According to an ML model of the study of adsorption in HSE06+D4 (starting from r2SCAN's structures), the (010) facet of ScSi2 (scandium silicide) (Cmcm) has a HSE06+D4 adsorption energy of chlorine of -1.65 eV.

At the ML model of the study of adsorption in HSE06+D4 (starting from r2SCAN's structures) level, the (110) surface of MgPd2Ca (Fm-3m) shows a HSE06+D4 adsorption energy of hydrogen of -0.64 eV.

At the ML model of the study of adsorption in HSE06 (starting from r2SCAN's structures) level, the (102) facet of Ni-Au compound NiAu8 (I4/mmm) shows a HSE06 adsorption energy of H of -0.28 eV.

At the ML model of the study of adsorption in HSE06 (starting from r2SCAN+rVV10's structures) level, the ReSbO6 (01-12) surface (R-3) shows a HSE06 adsorption energy of O of 3.64 eV.

According to ML-RPBE, the (0001) facet of In3Te4 (indium telluride) (R-3m) has an energy of adsorption of CO (GGA-RPBE) of 0.03 eV.

At the ML-RPBE level, the (100) surface of Sc2Rh6B (Fm-3m) shows an energy of adsorption of OH (GGA-RPBE) of -0.92 eV.

According to ML-RPBE, the (0001) facet of ZrRe3Ga2C2 (zirconium rhenium gallium carbide) (P3m1) has an energy of adsorption of CH3 (GGA-RPBE) of 0.14 eV.

According to ML-RPBE, the (100) facet of Y3GaTe3 (yttrium gallium telluride) (P21/m) has an energy of adsorption of OH (GGA-RPBE) of -0.90 eV.

According to ML-RPBE, the (0001) facet of Rb2Li3AuAs2 (rubidium lithium gold arsenide) (P63/mmc) has an E_ads(H) from RPBE of 0.55 eV.

According to an ML model of the study of adsorption in HSE06 (starting from r2SCAN+rVV10's structures), the (0001) surface of Al2GeSe4 (P-3m1) has a HSE06 adsorption energy of S of 1.50 eV.

According to ML-r2SCAN, the (110) facet of LaHfFeSi4 (lanthanum hafnium iron silicide) (I4) has an energy of adsorption of CO (r²SCAN meta-GGA) of -1.97 eV.

At the ML-RPBE level, the V2SiO4 (021) surface (Cmmm) shows an energy of adsorption of CO (GGA-RPBE) of -1.00 eV.